R3m MoS2(0001) on Pna21 CdP2(010) was studied in ML-r2SCAN+rVV10 with HSE06 band edges, where its VBM of the film relative to the substrate equals -0.51 eV. MgV5Pd6 (P63/mmc) was studied in ML-r2SCAN, where its predicted band gap Eg equals 0.00 eV.